Estimated by a model fitted to DFT

According to estimated r²SCAN+rVV10, Pmmn RuB2(110) on Fd-3m PrPt2(110) has a separation work of 3.51 J/m².
According to estimated r²SCAN+rVV10, a film of P-3m1 Ge2Sb2Te5 (0001) on R-3m YOF (0001) has a separation work of 0.25 J/m².
According to estimated r²SCAN+rVV10, a film of Fd-3m Ge (100) on P4_2/mmc PtS (112) has a separation work of 1.83 J/m².
According to estimated r²SCAN+rVV10, a film of Pbam Ru5Si3 (110) on P-3m1 CaMg2Sb2 (0001) (remark: this method failed a lab check: work of separation) has a separation work of 2.37 J/m².
According to estimated r²SCAN+rVV10, a film of Fm-3m Na2Te (110) on P4/nmm LiOH (001) has a separation work of 0.32 J/m².
According to estimated r²SCAN+rVV10, a film of P6/mmm SrPd5 (0001) on Pnma YFeO3 (110) (remark: this method failed a lab check: work of separation) has a separation work of 1.79 J/m².
At the estimated r²SCAN+rVV10 level, a film of Pb (111) on MoC (10−11) (remark: this method has passed no lab check, and failed one on pairs that react) shows an ideal work of separation (W_sep) of 1.84 J/m².
According to estimated r²SCAN+rVV10, a film of Pm-3n Mo3Si (100) on I4/mcm Fe2B (001) has a separation work of 4.8 J/m².
At the estimated r²SCAN+rVV10 level, a film of Cmcm NaAlF4 (010) on P-1 HfZrO4 (001) [baddeleyite (001)] shows a separation work of 0.61 J/m².
According to estimated r²SCAN+rVV10, a film of Fm-3m CdO (100) on F-43m InSb (100) has a separation work of 0.79 J/m².
At the estimated r²SCAN+rVV10 level, a film of P2_1/m Pt6Si5 (001) on Pnma SrV2O6 (100) (remark: this method failed a lab check: work of separation) shows a separation work of 1.04 J/m².
According to estimated r²SCAN+rVV10, Zn(0001) on N-ended MoN(11−20) (δ-MoN structure) (remark: this method has passed no lab check, and failed one on pairs that react) has an ideal work of separation (W_sep) of 0.8 J/m².
According to estimated r²SCAN+rVV10, a film of Pnma TiSi (001) on Pmn2_1 WTe2 (001) has a separation work of 0.9 J/m².
At the estimated r²SCAN+rVV10 level, a film of P6_3/mmc AuSn (0001) on Fm-3m CeO2 (111) (remark: this method failed a lab check: work of separation) shows a separation work of 0.9 J/m².
At the estimated r²SCAN+rVV10 level, a film of R-3m As (0001) on P-3m1 BaMg2P2 (0001) (remark: this method failed a lab check: work of separation) shows a separation work of 0.52 J/m².
At the estimated r²SCAN+rVV10 level, a film of P4_2/mnm RuO2 (110) on Fm-3m Pb (100) shows a separation work of 1.37 J/m².